{"compound": "tetragonal Co₅Pd₃", "space_group": "P4/mmm, tetragonal", "method": "ML-PBEsol + spin-orbit coupling", "phonon-limited resistivity at 300 K [μΩ cm]": 3.6}